compound & space group & theory & result \\
\hline
Ba7TiNb4SiO21 & P-1 & ML-DFT (r2SCAN) & electronic contribution to the dielectric constant 4.41 \\
NbO$_{20}$P$_3$V$_4$ & Pm, No. 6 & ML-DFT (r2SCAN) & electronic part of the relative permittivity at the r²SCAN level 4.32 \\
K$_3$O$_4$Sb & Pnma, No. 62 & ML-hybrid DFT (HSE06) & electronic contribution to the dielectric constant 2.52 \\
As$_{27}$B$_{26}$Ga & P$\bar{3}$, No. 147 & ML-DFT (r2SCAN) & electronic contribution to the dielectric constant 9.7 \\
BCrO$_4$Sr & Pnma, No. 62 & ML-r²SCAN+U+rVV10 and HSE06 & electronic contribution to the dielectric constant 3.55 \\
Ag$_3$Al$_3$Mg$_3$S$_9$Se & P$\bar{1}$, No. 2 & ML-DFT (r2SCAN) & electronic part of the relative permittivity at the r²SCAN level 5.20 \\
Cl$_2$F$_7$Mo$_2$O$_7$Y & Cmc2$_1$, No. 36 & ML-DFT (r2SCAN) & electronic contribution to the dielectric constant 2.63 \\
HgMn$_4$Mo$_2$O$_{14}$ & P$\bar{1}$, No. 2 & ML-hybrid DFT (HSE06) & electronic contribution to the dielectric constant 4.42 \\
CaPbZrTiO6 & P21 & ML-DFT (r2SCAN) & electronic part of the relative permittivity at the r²SCAN level 5.59 \\
CrCu$_2$F$_{12}$PdSr & P2$_1$2$_1$2$_1$, No. 19 & ML-r²SCAN+U and HSE06 & electronic contribution to the dielectric constant 2.62 \\
Ba2CaZn6Cd3S12 & P21 & ML-DFT (r2SCAN) & electronic part of the relative permittivity at the r²SCAN level 5.22 \\
O$_6$SY$_2$ & C2/c, No. 15 & ML-hybrid DFT (HSE06) & electronic contribution to the dielectric constant 3.33 \\
FeIn$_2$Te$_4$ & I$\bar{4}$, No. 82 & ML-DFT (r2SCAN) & electronic contribution to the dielectric constant 8.9 \\
In$_3$LiP$_2$Se$_2$ & P$\bar{4}$m2, No. 115 & ML-hybrid DFT (HSE06) & electronic contribution to the dielectric constant 6.90 \\
BeN$_2$Zr & Pnnn, No. 48 & ML-r²SCANh & electronic contribution to the dielectric constant 6.73 \\
GaLaMg$_2$O$_5$ & Cmcm, No. 63 & ML-DFT (r2SCAN) & electronic contribution to the dielectric constant 3.82 \\
Ba$_6$O$_{28}$P$_4$W$_3$Zn$_3$ & P$\bar{1}$, No. 2 & ML-hybrid DFT (HSE06) & electronic contribution to the dielectric constant 3.21 \\
Br$_5$Hg$_2$Rb & P2$_1$/m, No. 11 & ML-DFT (r2SCAN) & electronic contribution to the dielectric constant 3.89 \\
AlV3Pb4O12 & Cmmm & ML-r²SCAN and r²SCAN+rVV10 & electronic contribution to the dielectric constant 6.17 \\
NiAlIO6 & P42nm & ML-DFT (r2SCAN) & electronic contribution to the dielectric constant 4.44 \\
B$_{12}$H$_{12}$Sc & C2/c, No. 15 & ML-hybrid DFT (HSE06) & electronic contribution to the dielectric constant 3.46 \\
BaRuF6 & R-3 & ML-r²SCAN and HSE06 & electronic contribution to the dielectric constant 2.57 \\
KOH & P21/c & ML-hybrid DFT (HSE06) & electronic contribution to the dielectric constant 2.29 \\
AsBaMgPSr & Cmc2$_1$, No. 36 & ML-r²SCAN and r²SCAN+rVV10 & electronic contribution to the dielectric constant 7.46 \\